Predictions of a model fitted to DFT for materials that may not exist.

compound & space group & method & states at the Fermi level [per eV per atom] \\
\hline
Eu24Zr2Po4Te9 & P4/mmm & ML-r2SCAN & 0.426 \\
Y2Rh5GeB2 & P4/mbm & ML-r2SCAN & 0.233 \\
SrHf2Al2 & Cmcm & ML-r2SCAN & 0.563 \\
AuIr₂S₄ & Fd-3m & ML-r2SCAN & 0.653 \\
Co₃Pd₂Ru & R3m & ML-r2SCAN & 0.86 \\
Co₂GaY₆ & Immm & ML-r2SCAN & 0.664 \\
Ga₂Ge₆La₇Pd₂Rh & Amm2 & ML-r2SCAN & 0.496 \\
CoHf₂Mg & P4/mmm & ML-r2SCAN & 0.469 \\
La2Zn2Ti & Cmmm & ML-r2SCAN & 0.86 \\
Al₄Rh₂Zr₅ & Pbam & ML-r2SCAN & 0.377 \\
Sc2Zn12Zr5 & R-3m & ML-r2SCAN & 0.522 \\
Th3C & P6322 & ML-r2SCAN & 0.98 \\